Machine-learning estimates for known or invented materials.

ML-DFT (r2SCAN) run on Mg3Ca5Pt4O16 (space group P2), (001) surface finished: ionization potential = 3.87 eV
ML-DFT (r2SCAN) run on (211) tetragonal sodium dititanate surface (space group P4/mmm) finished: ionization potential = 5.67 eV
ML-r2SCAN+rVV10 with HSE06 band edges run on strontium titanate (110) (Pm-3m) covered by Ca3PN(110) (Pm-3m), fit 2 finished: valence offset (film less substrate) = 3.29 eV
an ML model of a dielectric-dependent hybrid+SOC run on β-Ga0.5Al1.5O3/β-In2O3 heterojunction on β-Al0.25In0.25Ga1.5O3(010) (remark: this method failed a lab check) finished: hole barrier from the first layer into the second = -0.36 eV
an ML model of a dielectric-dependent hybrid+SOC run on K0.5Na0.5Ta0.25Nb0.75O3/LaScO3 on LaScO3(001) (remark: this method failed a lab check) finished: hole barrier from the first layer into the second = 0.25 eV
ML-r2SCAN+rVV10 run on orthorhombic Ca1 Ra1 Sn1 (space group Pnma), neutral Ra vacancy (VRa), Ra-rich regime finished: defect formation energy = 2.53 eV
ML-DFT (r2SCAN) run on monoclinic Bi1 Gd1 S3 (space group Cm), temp. 300 K finished: isotopically pure lattice thermal conductivity = 1.81 W/(m K)
ML-r2SCAN+rVV10 run on tetragonal Ca1 Rh1 Sn1 (space group P4/nmm) finished: energy of formation = -0.72 eV per atom
ML-hybrid DFT (HSE06) run on rhombohedral ordered Ga0.5Al0.5P (space group R3m), Si dopant on an Al site (SiAl) (remark: further charges may be stable) finished: transition level above valence band (+1/0) = 2.23 eV
ML-r2SCAN+rVV10 with HSE06 band edges run on hafnium oxide (010) (Pbca) covered by zinc diphosphide (001) (P43212) finished: valence offset (film less substrate) = 3.15 eV
ML-r2SCAN+rVV10 run on triclinic As1 Br6 Ca4 Cd1 F1 (space group P-1) finished: hole mass = 1.57 m_e
ML-DFT (r2SCAN) run on triclinic ordered Hg0.125Cd1.875BeO3 (space group P1) finished: static permittivity = 11.8
ML-r2SCAN+rVV10 run on Pd3B(001) (Pnma) on gallium arsenide (110) (F-43m) (remark: this method failed a lab check) finished: work of separation = 1.79 J/m²
ML-r2SCAN+rVV10 with HSE06 band edges run on bismuth(01-12)/monolayer hafnium diselenide contact (remark: this method failed a lab check) finished: electron barrier = 0.22 eV
ML-DFT (r2SCAN) run on amorphous Si42Ta39Y19 oxide (remark: a learned potential made the glass) finished: formation energy = -3.09 eV/atom
ML-r2SCAN+U run on monoclinic Ba5 Bi5 O13 (space group C2) finished: bulk modulus = 70 GPa